| Crystal | Space group | Method | Bulk modulus divided by modulus of rigidity |
|---|---|---|---|
| monoclinic TaHf₂Te₆ | C2/m | ML-r2SCAN+rVV10 | 1.5 |